Estimates from a network trained on simulations.

Rb4WS5 [P2_1], Nb-on-W substitution (Nb_W), in the growth that favours it most by ML-r2SCAN+rVV10 with HSE06 band edges (remark: further charges may be stable) → midgap formation energy 0.49 eV
Fm-3m Pt(100) on I4/mmm Sr4As2O(001) by ML-r2SCAN+rVV10 with HSE06 band edges (remark: this method failed a lab check) → electron injection barrier 0.48 eV
CaPrNiAlO6 [R3] by ML-r2SCAN meta-GGA (remark: without LO-TO splitting) → maximum zone-center phonon frequency (no LO-TO splitting) 740 cm-1
In0.3125Ga0.6875As0.8125Sb0.1875/Hg0.5Mg0.5S0.5625Se0.4375 heterojunction grown on InP(001) by ML-HSE06 with spin–orbit coupling (remark: this method failed a lab check) → conduction band lineup (Hg0.5Mg0.5S0.5625Se0.4375 measured from In0.3125Ga0.6875As0.8125Sb0.1875) -0.10 eV
Ba4RuCuZn2 [P312], (2-1-12) surface by ML-r2SCAN meta-GGA → specific surface energy 0.36 J/m2
Rb2PbS3 [P2_1/c] by ML-r2SCAN meta-GGA → r2SCAN-calculated ε_inf 4.12
Ni20H2Au3S15 [P4/mmm] by ML-r2SCAN meta-GGA → electron-phonon resistivity at 300 K 62 μΩ-cm
TiW4 [C2/m], (10-1) surface by ML-r2SCAN meta-GGA → work function Φ 4.07 eV
LiSr2GaAs2Se [P2/m] by ML-GW (G0W0 from r2SCAN) → estimated VBM–CBM gap 1.53 eV
Sr2OBr2 [Ibam], carriers: electrons by ML-HSE06 with spin-orbit coupling where it matters, over all directions → effective mass of electrons 0.38 mₑ
amorphous iron-zirconium-boron (88 at.% Fe, 3 at.% Zr and 9 at.% B) by ML-r2SCAN meta-GGA (remark: a learned potential made the glass) → density 7.49 g/cm³
Sr8Pt2Au [C2/m] by ML-r2SCAN meta-GGA → estimated VBM–CBM gap 0.00 eV
La3BO6 [I-42m] by ML-r2SCAN meta-GGA → mean κ_lat at room temperature with no phonon–isotope scattering (r2SCAN phonon BTE) 2.85 W m⁻¹ K⁻¹
RbHg2AlS4 [P3_121], (0001) surface by ML-r2SCAN meta-GGA → specific surface energy 0.24 J/m2
Cu13Sn3WS16 [P-43n] by ML-r2SCAN meta-GGA (remark: without LO-TO splitting) → maximum zone-center phonon frequency (no LO-TO splitting) 390 cm-1
CaY2Te4 [C2/m], Ca-on-Y antisite (Ca_Y) by ML-HSE06 hybrid DFT (remark: further charges may be stable) → charge-state transition level (0/1+) referenced to the VBM 0.01 eV
Be3AlAsTe3 [P3m1] by ML-HSE06 hybrid DFT → estimated VBM–CBM gap 2.31 eV
cubic ZnS(110) covered by NaH(100) by ML-r2SCAN+rVV10 with HSE06 band edges → valence band lineup (NaH measured from ZnS) -0.66 eV
BaCd18Zn17Se36 [I-42m] by ML-r2SCAN meta-GGA → ε(0) 10.3
Sr2SiSe4 [Ama2], Sr self-interstitial (Sr_i), in the growth that favours it most by ML-r2SCAN+rVV10 with HSE06 band edges (remark: further charges may be stable) → midgap formation energy 2.24 eV
InAs covered by amorphous Ti0.8Nb0.2O2.1 by ML-r2SCAN with hybrid band edges (remark: a learned potential made the glass; this method failed a lab check) → electron tunneling barrier 1.98 eV
Ti3Zn6Sn2GeN12 [Pmn21] by ML-r2SCAN meta-GGA → ΔEf -0.61 eV per atom
KIn3Se4 [I422] by ML-r2SCAN+rVV10 → modulus of rigidity (G) 15.2 GPa
Pt5Ga3 [Cmmm], Ga migration by the vacancy mechanism, path: the easiest by ML-r2SCAN on a learned potential's paths → migration barrier 0.91 eV